Approximate values from a learned model (not first-principles results)

At the ML-r²SCAN level, Mg2MoO5 (space group C2) (temperature: 300 K) shows a frequency at 90% cumulative lattice thermal conductivity of 237 cm^-1.
According to ML-r²SCAN, ordered Ca5Mg0.5Zn0.5Se6 (space group Pm) (temperature: 300 K) has a frequency at 90% cumulative lattice thermal conductivity of 131 cm^-1.